crystal & symmetry & case & method & remark & result \\
\hline
CsCuFe2Se4 & Ccc2 & - & ML-r2SCAN and r2SCAN+rVV10 & - & static dielectric constant 10 \\
Cd(0001)/monolayer MoSSe (Se side down) & - & - & ML-r2SCAN+rVV10 with HSE06 band edges & this method failed a lab check & electron barrier 0.5 eV \\
amorphous Se63S22Sn15 & - & - & ML-r2SCAN+rVV10 & a learned potential made the glass & density 4.0 g/cm³ \\
amorphous N57Al40H3 (2.660 g/cm3) & - & - & ML-r2SCAN+rVV10 & a learned potential made the glass & Young's modulus 273 GPa \\
monolayer ZrSe2 on 1T-TaSe2 & - & - & ML-r2SCAN+rVV10 with HSE06 band edges & this method failed a lab check & electron barrier 0.3 eV \\
Mg30TiVO32 & I4/mmm & - & ML-r2SCAN+U & - & mean electron effective mass 0.4 electron masses \\
cubic NiP2Se6Te3Y2 & F-43m & (110) face & ML-DFT-r2SCAN & - & ionization potential 5.4 eV \\
monoclinic hafnium zirconium platinum oxide Hf2Zr3PtO18 & P2_1 & - & ML-optB86b-vdW & - & formation energy -2.3 eV per atom \\
monoclinic beryllium vanadium zinc oxide BeV2ZnO7 & Cm & - & ML-r2SCAN+U & - & formation energy -2.3 eV per atom \\
cubic AlBaNbO6Sr & F-43m & H interstitial defect & an ML model of the study of a defect (r2SCAN, against HSE06's band edges, with one trapped carrier's self-interaction removed) & further charges may be stable & defect's formation energy in mid-gap, under the growth that favours it 1.1 eV \\
triclinic rubidium lithium bromide RbLi3Br6 & P1 & - & ML-DFT-HSE06 & - & predicted band gap 2.9 eV \\
orthorhombic magnesium zinc selenide MgZnSe2 & Pmn2_1 & In substitutional on Mg & ML-DFT-HSE06 & further charges may be stable & transition level above valence band (+1/0) 2.7 eV \\
YNbO4 & I41/amd & - & ML-GW (G0W0 from r2SCAN) & - & predicted band gap 6.4 eV \\
amorphous ZnO-GeO2-In2O3-WO3 (molar ratio 48.6:32.4:8.1:10.8) & - & - & ML-r2SCAN with HSE06's shift & a learned potential made the glass; this method failed a lab check & predicted Tauc gap 3.5 eV \\
LuIr2(110) on InGaZnO4(11-20) & - & - & ML-r2SCAN+rVV10 with HSE06 band edges & this method failed a lab check & electron barrier 0.0 eV \\
ScYO3 & Cmc21 & - & ML-DFT-r2SCAN & - & hole mass 2.2 m_e \\